monoclinic BaB2S4 in Cc / ML-r2SCAN and r2SCAN+rVV10 / static dielectric constant κ: 9.0
monoclinic La3Te2S2 in C2/m / ML-r²SCAN / estimated bandgap: 0.00 eV
monoclinic C2H10GaN in Cm / ML-HSE / estimated bandgap: 6.34 eV
monoclinic MgGa4Al in C2/m / ML-r²SCAN / ΔH_f: 0.04 eV/atom
tungsten trioxide (001) covered by cubic lead titanate (100) / ML-r2SCAN+rVV10 (remark: this method failed a lab check) / W_sep: 0.58 J/m²
monoclinic ZrTiSn2Pb2O12 in C2 / ML-r2SCAN+rVV10 / hole eff. mass: 2.63 m_0
Ge0.25Si0.75/In0.1875Al0.5Ga0.3125As heterostructure, coherently strained to (001)-oriented GaAs / ML-HSE06+SOC (remark: this method failed a lab check) / CBO (In0.1875Al0.5Ga0.3125As relative to Si0.75Ge0.25): 0.64 eV
cubic CsBaPdTaO6 in F-43m / ML-r2SCAN+rVV10 / incompressibility: 172 GPa
GaSb0.9375As0.0625/Ga0.125Al0.875P heterostructure, coherently strained to (001)-oriented GaP / ML-HSE06+SOC (remark: this method failed a lab check) / CBO (Al0.875Ga0.125P relative to GaAs0.0625Sb0.9375): -0.07 eV
tungsten diphosphide contact to AlGaN2(10-10) / ML-r2SCAN with HSE06 band edges (remark: this method failed a lab check) / n-type Schottky barrier height: 1.31 eV
monoclinic MgIn3GaTe5Se in P2_1 / ML-r2SCAN+rVV10 / estimated bandgap: 1.14 eV
Sr2AuReO6 in P21/c, (11-2) surface, from the bulk band edges / ML-HSE / IP: 6.21 eV